Surrogate-model predictions

Calculations on Mo3Te4 (10-11) [R-3] on ThRh3 (111) [Pm-3m] with ML-estimated r²SCAN+rVV10 yield a work of separation of 1.9 J/m².
Calculations on Cu3Al (021) [Pmmn] on NbO (100) [Pm-3m] with ML-estimated r²SCAN+rVV10 yield a work of separation of 3.24 J/m².
Calculations on TbMg (111) [Pm-3m] on LaZn (110) [Pm-3m] with ML-estimated r²SCAN+rVV10 yield a work of separation of 1.88 J/m².
Calculations on Co2MnGa (110) [Fm-3m] on CdS (110) [F-43m] with ML-estimated r²SCAN+rVV10 (remark: this method failed a lab check: work of separation) yield a work of separation of 1.66 J/m².
With ML-estimated r²SCAN+rVV10, we obtain for P6222 NbGe2(10-10) on Fd-3m Ge(110) (remark: this method failed a lab check: work of separation) a work of separation of 2.11 J/m².
Calculations on Fm-3m Ir(100) on R-3m KErS2(10-14) with ML-estimated r²SCAN+rVV10 (remark: this method failed a lab check: work of separation) yield a work of separation of 1.65 J/m².
With ML-estimated r²SCAN+rVV10, we obtain for Pd3Sn (100) [Pm-3m] on YSi (010) [Cmcm] a work of separation of 3.18 J/m².
With ML-estimated r²SCAN+rVV10, we obtain for Cu3Au (100) [Pm-3m] on HfO2 (110) [Fm-3m] (remark: this method failed a lab check: work of separation) a work of separation of 1.43 J/m².
Calculations on Os (10-10) [P6_3/mmc] on MnIr (110) [P4/mmm] with ML-estimated r²SCAN+rVV10 yield a work of separation of 5.28 J/m².
With ML-estimated r²SCAN+rVV10, we obtain for P-3m1 Co2AlSi2(01-11) on I4/mmm Ba2ZrO4(001) (remark: this method failed a lab check: work of separation) a work of separation of 1.06 J/m².
With ML-estimated r²SCAN+rVV10, we obtain for RbTmS2 (10-14) [R-3m] on GeSe (100) [Pnma] a work of separation of 0.6 J/m².
Calculations on Pm-3m LaSn3(100) on I4/mcm BaTe2(112) with ML-estimated r²SCAN+rVV10 (remark: this method failed a lab check: work of separation) yield a work of separation of 0.94 J/m².
Calculations on V6Si5 (011) [Ibam] on Ag3AsSe3 (11-20) [R3c] with ML-estimated r²SCAN+rVV10 (remark: this method failed a lab check: work of separation) yield a work of separation of 2.23 J/m².
Calculations on CuAu (101) in contact with VN (001) with ML-estimated r²SCAN+rVV10 (remark: this method has passed no lab check, and failed one on pairs that react) yield a work of separation of 1.54 J/m².
With ML-estimated r²SCAN+rVV10, we obtain for ScPt (110) [Pm-3m] on YCu5 (11-21) [P6/mmm] a work of separation of 2.76 J/m².
With ML-estimated r²SCAN+rVV10, we obtain for Ta2B (001) [I4/mcm] on LiBr (100) [Fm-3m] (remark: this method failed a lab check: work of separation) a work of separation of 0.45 J/m².
With ML-estimated r²SCAN+rVV10, we obtain for InBi (001) [P4/nmm] on Ti (0001) [P6_3/mmc] a work of separation of 2.06 J/m².
With ML-estimated r²SCAN+rVV10, we obtain for HfSiS (001) [P4/nmm] on ZnIn2Se4 (100) [I-4] (remark: this method failed a lab check: work of separation) a work of separation of 0.21 J/m².
With ML-estimated r²SCAN+rVV10, we obtain for BiF3 (100) [Pnma] on Na3OCl (100) [Pm-3m] a work of separation of 1.51 J/m².
With ML-estimated r²SCAN+rVV10, we obtain for PtGe2 (010) [Pnnm] on CoAl2O4 (100) [Fd-3m] (remark: this method failed a lab check: work of separation) a work of separation of 1.7 J/m².
With ML-estimated r²SCAN+rVV10, we obtain for Ru2B3 (10-12) [P6_3/mmc] on Gd2BiO2 (101) [I4/mmm] a work of separation of 2.25 J/m².
With ML-estimated r²SCAN+rVV10, we obtain for Cu (100) [Fm-3m] on YB12 (110) [Fm-3m] a work of separation of 3.58 J/m².
With ML-estimated r²SCAN+rVV10, we obtain for Mg (10-10) [P6_3/mmc] on ZrSiO4 (110) [I4_1/amd] (remark: this method failed a lab check: work of separation) a work of separation of 0.83 J/m².
Calculations on ScB12 (111) [Fm-3m] on YAlO3 (110) [Pnma] with ML-estimated r²SCAN+rVV10 (remark: this method failed a lab check: work of separation) yield a work of separation of 1.96 J/m².
With ML-estimated r²SCAN+rVV10, we obtain for K3As (0001) [P6_3/mmc] on MgCl2 (0001) [P-3m1] a work of separation of 0.2 J/m².
With ML-estimated r²SCAN+rVV10, we obtain for IrO2 (110) [P4_2/mnm] on Nd (0001) [P6_3/mmc] a work of separation of 5.18 J/m².
With ML-estimated r²SCAN+rVV10, we obtain for NbPd3 (001) [I4/mmm] on TiAl (101) [P4/mmm] a work of separation of 4.31 J/m².
With ML-estimated r²SCAN+rVV10, we obtain for I4/mmm TiAl3(001) on Fm-3m Au(110) a work of separation of 3.14 J/m².
Calculations on Ibam V6Si5(010) on P4/mmm NbIr(101) with ML-estimated r²SCAN+rVV10 yield a work of separation of 4.5 J/m².
Calculations on Ta2Si (112) [I4/mcm] on LaB6 (111) [Pm-3m] with ML-estimated r²SCAN+rVV10 yield a work of separation of 2.88 J/m².
Calculations on HfC (100) [Fm-3m] on SnS2 (0001) [P-3m1] with ML-estimated r²SCAN+rVV10 (remark: this method failed a lab check: work of separation) yield a work of separation of 0.82 J/m².
Calculations on Sr (001) in contact with ScB2 (10−11) with ML-estimated r²SCAN+rVV10 (remark: this method has passed no lab check, and failed one on pairs that react) yield a work of separation of 1.62 J/m².